Machine-learning estimates, not calculations

- wurtzite gallium nitride, H_i-Y_Ga pair: surrogate hybrid DFT (HSE06) (remark: shallow levels aren't counted) transition level below conduction band (+1/-1) 0.37 eV
- 4H-silicon carbide, Cr_i-P_C pair: ML-predicted hybrid DFT (HSE06) (remark: shallow levels aren't counted) transition level below conduction band (+1/0) 0.62 eV
- monoclinic hafnium oxide, Y_Hf-Re_Hf pair: surrogate hybrid DFT (HSE06) (remark: shallow levels aren't counted) transition level below conduction band (-1/-2) 0.63 eV
- β-Si3N4 (P63/m), N on Si's site next to P on Si's site: ML-predicted hybrid DFT (HSE06) (remark: shallow levels aren't counted) transition level below conduction band (0/-1) 2.64 eV
- C (Fd-3m), N on C's site next to interstitial Cu: ML-predicted hybrid DFT (HSE06) (remark: shallow levels aren't counted) transition level below conduction band (+2/+1) 4.36 eV